At the ML-r2SCAN+U level, AgBi2CuO4 (P-6m2) shows a mean electron mass of 0.5 electron masses.

At the ML-r2SCAN+rVV10 level, LaMoS14Ta3W3 (P-6) shows a mean electron mass of 1.6 electron masses.

At the ML-r2SCAN+rVV10 level, IInPbSe (P2_1/m) shows a mean electron mass of 0.3 electron masses.

At the ML-r²SCAN level, B2F2HgO6Zn3 (P-3) shows a mean electron mass of 0.5 electron masses.

According to ML-r²SCAN, Ba6Li2Sb2S3O9 (R-3c) has a mean electron mass of 0.6 electron masses.

At the ML-r2SCAN+U+rVV10 level, SrAlF5 (Cc) shows a mean electron mass of 0.5 electron masses.

At the ML-r2SCAN+U level, CoF6FeTl (Imma) shows a mean electron mass of 8 electron masses.

According to ML-r2SCAN+rVV10, C16H12Cl2O3 (Cc) has a mean electron mass of 8 electron masses.